Surrogate-model predictions

CuZn(110) on MgTiO3(10−14) (ilmenite structure); ML-r²SCAN+rVV10 (remark: this method failed a lab check: a work of adhesion's change between two substrates); ideal work of separation: 0.89 J m⁻²
orthorhombic YGe (111)/orthorhombic NiSi (001) junction; ML-r²SCAN+rVV10; ideal work of separation: 2.31 J m⁻²
cubic CeO2 (111)/trigonal Li2ZrF6 (10-11) junction; ML-r²SCAN+rVV10; ideal work of separation: 0.73 J m⁻²
cubic Ti3AlC (100)/hexagonal NbSi2 (0001) junction; ML-r²SCAN+rVV10; ideal work of separation: 4.06 J m⁻²